ML estimates for materials that may not exist (not calculations)

1. Ca₂FeNi₂Ru₂ in #64, (1 1 0)-oriented surface: ML-r2SCAN meta-GGA surface energy per unit area 1.43 J m-2
2. a-Ge₂₄In₃₄Te₄₂: ML-r²SCAN+rVV10 (remark: a learned potential made the glass) mass density 5.86 g/cm³
3. ScMnSn₂ in #55, (1 1 1)-oriented surface: ML-RPBE energy of hydrogen adsorption with the revised Perdew–Burke–Ernzerhof (RPBE) functional -0.47 eV
4. NaTaO₃/LaScO₃ interface (substrate: BiIn₀.₅Y₀.₅O₃(001)): an ML model of a dielectric-dependent hybrid with spin–orbit coupling (remark: this method failed a lab check) valence-band edge of NaTaO₃ above that of LaScO₃ 0.12 eV
5. La₆BiSb₂As₃ in #12: ML-r²SCAN+rVV10 G-modulus 37.1 GPa
6. La3Sr3In8 in Immm: ML-DFT (PBEsol) G-modulus 25.3 GPa
7. Ti(0001) on Al2SiO5(101) (andalusite structure): ML-r²SCAN+rVV10 with HSE06 band edges Ec − EF at the interface 2.26 eV
8. FrAlTe2 in C2/c: ML-HSE06 hybrid DFT optical dielectric constant 4.65